All values below are estimates from a machine-learned model of what the named method would give, not calculations or measurements. Some random noise has been added.

Within the ML-HSE06 approximation, the binding energy (drop in energy from two distant neutral defects to one neutral pair) for a pair of adjacent defects in polar orthorhombic HfO2 comprising interstitial S and substitutional Se on the O site takes the value about 0.0 eV.
ML-HSE06 neutral-state binding energy for the C interstitial immediately neighbouring As substituting for O in cuprite Cu2O: 0.76 eV.
The value we adopt for the ML-r2SCAN relaxed work of adhesion of the Mo(110)-on-N-ended ε-Fe2N-type Ta2N(11-21) interface carrying 8.8e14 atoms/cm² of C (remark: not checked against measurements) is about 3.33 J/m².
For the sequential binding energy (energy with which the preformed neutral cluster holds one further neutral interstitial) of an extra vanadium atom between lattice sites held at a cluster of one Mg substituted next to a vacancy in germanium, ML-HSE06 yields 2.27 eV.
The entry for a pair of adjacent defects in zinc-blende GaP comprising O occupying one P site and interstitial Ru records the ML-HSE06 binding energy (neutral pair relative to its separate neutral parts, positive if bound) as 1.2 eV.
The dopant segregation energy (positive if the dopant prefers the semiconductor interior to every interface site) obtained with ML-r2SCAN for S at an interstitial site at the interface that Si(001) forms with GdSi2 (remark: an idealized interface) is -4.78 eV.
In the ML-HSE06 description of the first-neighbour pair formed by Re at a site normally held by Sn and a single Cr atom replacing Sn in SnO, the binding energy (neutral pair relative to its separate neutral parts, positive if bound) is 1.42 eV.
The ML-r2SCAN result for the work of separation (relaxed separated slabs minus the joined interface, per unit area, with the impurity on its preferred side) of an interface holding 6.8 Si atoms per square nanometre between Ga(010) and TiSi(001) (FeB structure) (remark: not checked against measurements) is 1.6 J/m2.
For Ni at a site normally held by B and H on the As sublattice side by side in BAs, the defect binding energy (pair and separate parts all uncharged, positive means bound) at the ML-HSE06 level of theory is about 2.1 eV.
The value we adopt for the ML-r2SCAN relaxed work of adhesion of the In(101)/ScB2(10-11) (aluminium diboride structure) stack with Mn at 9.6 atoms per nm² between the layers (remark: not checked against measurements) is 2.8 J/m2.
